Neural-network predictions for possibly hypothetical materials.

crystal & symmetry & system & method & result \\
\hline
TiW8Zn & Cmmm & - & ML-r²SCAN & cohesive energy (E$_{coh}$) 7.02 eV per atom \\
Ti8As3Se2S2N & Cmmm & - & ML-r²SCAN & product of resistivity and electron mean free path along the most favourable axis 19.0 ×10⁻¹⁶ Ω m² \\
ScPdGe & #62 & (100)-oriented surface & ML-r²SCAN & tensile surface stress τ averaged over in-plane directions -0.28 N/m \\
Sc5B3 & P63/mcm & - & ML-r²SCAN & daylight transmittance of a 10 nm film 31.4 % \\